# Estimates from a network trained on simulations for known or invented materials (not calculations)

According to ML-DFT (r2SCAN), amorphous Ge54Si46 oxide (remark: a learned potential made the glass) has a static dielectric constant of 4.67.

At the ML-DFT (r2SCAN) level, amorphous Ag59Zn41 oxide (remark: a learned potential made the glass) shows a static dielectric constant of 15.9.

According to ML-DFT (r2SCAN), a-HfO₂–TiO₂–SiO₂–Y₂O₃ (54.3 mol% HfO₂, 22.3 mol% TiO₂, 17 mol% SiO₂, 6.4 mol% Y₂O₃) (remark: a learned potential made the glass) has a static dielectric constant of 17.2.

According to ML-DFT (r2SCAN), a-Sn₄₆Se₂₉S₂₅ (at.%) (remark: a learned potential made the glass) has a static dielectric constant of 27.4.

According to ML-DFT (r2SCAN), a-Ta₂O₅–Al₂O₃–Ga₂O₃ (57 mol% Ta₂O₅, 40 mol% Al₂O₃, 3 mol% Ga₂O₃) (remark: a learned potential made the glass) has a static dielectric constant of 13.0.

At the ML-DFT (r2SCAN) level, amorphous Ba49Fe37Zr10Si4 oxynitride with 21% N (remark: a learned potential made the glass) shows a static dielectric constant of 15.2.

At the ML-DFT (r2SCAN) level, amorphous Ir85P15 oxide (remark: a learned potential made the glass) shows a static dielectric constant of 12.5.

According to ML-DFT (r2SCAN), amorphous Zr57Ge39Ag4 oxide (remark: a learned potential made the glass) has a static dielectric constant of 15.8.

According to ML-DFT (r2SCAN), amorphous Si79N18B3 at 2.387 g/cm³ (remark: a learned potential made the glass) has a static dielectric constant of 16.4.

According to ML-DFT (r2SCAN), a-Si₀.₈₈B₀.₀₇Al₀.₀₅O₁.₀₉N₀.₅₆ (remark: a learned potential made the glass) has a static dielectric constant of 5.29.

At the ML-DFT (r2SCAN) level, a-Ga₁₁Ge₅₀As₇Se₃₂ (at.%) (remark: a learned potential made the glass) shows a static dielectric constant of 20.0.

At the ML-DFT (r2SCAN) level, a-TiO₂–Ta₂O₅ (76.5 mol% TiO₂, 23.5 mol% Ta₂O₅) (remark: a learned potential made the glass) shows a static dielectric constant of 25.4.

According to ML-DFT (r2SCAN), a-Ta₂O₅–HfO₂–SiO₂–TiO₂ (23.5 mol% Ta₂O₅, 27.2 mol% HfO₂, 24.7 mol% SiO₂, 24.7 mol% TiO₂) (remark: a learned potential made the glass) has a static dielectric constant of 14.9.

At the ML-DFT (r2SCAN) level, amorphous As38Ge28Nb34 (remark: a learned potential made the glass) shows a static dielectric constant of 19.5.

According to ML-DFT (r2SCAN), a-Si₀.₇₅Mg₀.₂₅O₁.₂₇N₀.₃₂ (remark: a learned potential made the glass) has a static dielectric constant of 6.38.

According to ML-DFT (r2SCAN), amorphous Hf83Sc9Y8 oxide (remark: a learned potential made the glass) has a static dielectric constant of 19.3.

According to ML-DFT (r2SCAN), a-Al₂O₃–Ta₂O₅–TiO₂ (59.8 mol% Al₂O₃, 27.1 mol% Ta₂O₅, 13.1 mol% TiO₂) (remark: a learned potential made the glass) has a static dielectric constant of 12.2.

According to ML-DFT (r2SCAN), a-Hf₀.₄₂Y₀.₃₄Al₀.₂₄O₀.₆₈N₀.₆₈ (remark: a learned potential made the glass) has a static dielectric constant of 19.7.

At the ML-DFT (r2SCAN) level, a-Ti₃₁Sb₄₀Se₂₉ (at.%) (remark: a learned potential made the glass) shows a static dielectric constant of 28.0.

At the ML-DFT (r2SCAN) level, a-La₀.₅₂Zr₀.₂₅Ti₀.₂₃O₀.₇₅N₀.₆₆ (remark: a learned potential made the glass) shows a static dielectric constant of 27.5.

According to ML-DFT (r2SCAN), a-In₂O₃–SnO₂–ZrO₂–ZnO (29 mol% In₂O₃, 40 mol% SnO₂, 20.6 mol% ZrO₂, 10.3 mol% ZnO) (remark: a learned potential made the glass) has a static dielectric constant of 16.7.

According to ML-DFT (r2SCAN), a-Si₀.₇₉B₀.₂₁O₁.₁₁N₀.₅₂ (remark: a learned potential made the glass) has a static dielectric constant of 4.81.

At the ML-DFT (r2SCAN) level, a-Ge₃₀Te₅₈Se₁₂ (at.%) (remark: a learned potential made the glass) shows a static dielectric constant of 22.9.

At the ML-DFT (r2SCAN) level, a-Hf₀.₅₇Si₀.₃₄Ga₀.₀₉O₀.₇₈N₀.₇₈ (remark: a learned potential made the glass) shows a static dielectric constant of 16.7.

At the ML-DFT (r2SCAN) level, a-Si₀.₆₇Ca₀.₃₃O₀.₉₆N₀.₄₇ (remark: a learned potential made the glass) shows a static dielectric constant of 8.9.

At the ML-DFT (r2SCAN) level, a-Sb₁₃Te₁₁Se₇₆ (at.%) (remark: a learned potential made the glass) shows a static dielectric constant of 17.0.

According to ML-DFT (r2SCAN), a-Ga₂O₃–TiO₂–Nb₂O₅ (52.4 mol% Ga₂O₃, 41.3 mol% TiO₂, 6.3 mol% Nb₂O₅) (remark: a learned potential made the glass) has a static dielectric constant of 15.4.

According to ML-DFT (r2SCAN), a-Mo₈₁N₇H₁₂ (at.%, mass density 2.219 g cm⁻³) (remark: a learned potential made the glass) has a static dielectric constant of 16.8.

At the ML-DFT (r2SCAN) level, a-Sb₆₅Se₃₅ (at.%) (remark: a learned potential made the glass) shows a static dielectric constant of 40.6.

At the ML-DFT (r2SCAN) level, a-Zr₆₁H₃₉ (at.%, mass density 2.742 g cm⁻³) (remark: a learned potential made the glass) shows a static dielectric constant of 17.2.

At the ML-DFT (r2SCAN) level, a-HfO₂–Al₂O₃–Nb₂O₅ (87 mol% HfO₂, 7.9 mol% Al₂O₃, 5.1 mol% Nb₂O₅) (remark: a learned potential made the glass) shows a static dielectric constant of 18.4.

According to ML-DFT (r2SCAN), a-Sc₀.₆₄Al₀.₃₆O₀.₇₈N₀.₄₈ (remark: a learned potential made the glass) has a static dielectric constant of 18.1.